The numbers that follow are not calculations or measurements: all are machine-learned estimates of what the specified method would give. Some random noise has been added.

Within the ML-predicted r2SCAN+rVV10 approximation, the relaxed interfacial work of separation for TiN(001) on TiO2-ended SrTiO₃(001) (cubic perovskite type) with 4.0 N atoms per square nanometre trapped beneath the film (remark: this method failed a lab check: a work of adhesion's change between two substrates) takes the value about 1.3 J m⁻².
The interface segregation energy (lowest-energy interface site minus semiconductor bulk site) obtained with ML-predicted r²SCAN for substitutional Sn at the interface between TiAl and Si(111) (remark: an idealized interface) is -0.39 eV.
Estimated trapping energy (energy released when the neutral cluster binds one more neutral interstitial) for the complex formed when the Co_i defect joins the BiV complex in Ge (ML-predicted HSE): 2.88 eV.
ML-predicted r²SCAN predicts the segregation energy (negative when the best interface site is more stable than a site inside the semiconductor) for HfSi on Ge(110) with Zr at an interstitial site at the interface (remark: an idealized interface) to be -2.6 eV.
In the case of Pd(001) bonded to HfO₂(111) (baddeleyite structure) with an amount of F equivalent to 0.50 ML in between (remark: this method failed a lab check: a work of adhesion's change between two substrates), the separation energy per unit area (after relaxation, impurity kept on the side that minimizes the energy) from ML-predicted r2SCAN+rVV10 is 1.76 J m⁻².
Turning to the Mo₃Si (A15)/Si(111) heterointerface hosting Ti at an interstitial site (remark: an idealized interface), the ML-predicted r²SCAN interfacial segregation energy (energy at the preferred interface site, taking the semiconductor interior as zero) amounts to -1.61 eV.
